Estimated by a model fitted to DFT

Crystal & Functional & Remark & Result \\
\hline
Pt(001) on TiO2(001) (brookite structure) & surrogate r²SCAN+rVV10 & this method failed a lab check: a work of adhesion's change between two substrates & interface separation energy 1.29 J m-2 \\
R-3c GaF3(10-14) on I-42d SiO2(100) & surrogate r²SCAN+rVV10 & - & work of separation per unit area 2.19 J m-2 \\
film of NbPd$_3$(001) on TlInS$_2$(10$\bar{1}$2) & surrogate r²SCAN+rVV10 & this method failed a lab check: work of separation & work of separation per unit area 2.4 J m-2 \\
film of LaZn$_5$(0001) on Pt$_3$Ge(101) & surrogate r²SCAN+rVV10 & - & work of separation per unit area 3.6 J m-2 \\
film of YPd$_3$(111) on ThRh$_3$(100) & surrogate r²SCAN+rVV10 & - & work of separation per unit area 3.43 J m-2 \\
film of WC(10$\bar{1}$0) on BaAg$_5$(10$\bar{1}$0) & surrogate r²SCAN+rVV10 & - & work of separation per unit area 2.22 J m-2 \\
Pm-3m YB6(110) on P63/mmc TaS2(0001) & surrogate r²SCAN+rVV10 & - & work of separation per unit area 1.58 J m-2 \\
film of ScB$_2$(0001) on InAs(111)A & surrogate r²SCAN+rVV10 & this method failed a lab check: work of separation & work of separation per unit area 2.43 J m-2 \\
Fm-3m GeTe(100) on F-43m TiPtSn(110) & surrogate r²SCAN+rVV10 & - & work of separation per unit area 1.77 J m-2 \\
TiN(001)–W-terminated CuAl2-type W$_2$B(001) interface & surrogate r²SCAN+rVV10 & this method has passed no lab check, and failed one on pairs that react & interface separation energy 3.25 J m-2 \\
film of InGaP$_2$(112) [zincblende (110)] on CuGaS$_2$(101) & surrogate r²SCAN+rVV10 & - & work of separation per unit area 0.92 J m-2 \\
P4/mmm CoPt(100) on P42/mnm Ti2N(210) & surrogate r²SCAN+rVV10 & - & work of separation per unit area 4.59 J m-2 \\
Pn-3m Ag2O(100) on P212121 Ag2GeO3(001) & surrogate r²SCAN+rVV10 & - & work of separation per unit area 1.58 J m-2 \\
film of BaMg$_2$P$_2$(0001) on K$_2$Pt(110) & surrogate r²SCAN+rVV10 & - & work of separation per unit area 0.71 J m-2 \\
film of Au(100) on YB$_{12}$(100) & surrogate r²SCAN+rVV10 & - & work of separation per unit area 2.21 J m-2 \\
film of MoSi$_2$(110) on YRh$_2$(100) & surrogate r²SCAN+rVV10 & - & work of separation per unit area 3.56 J m-2 \\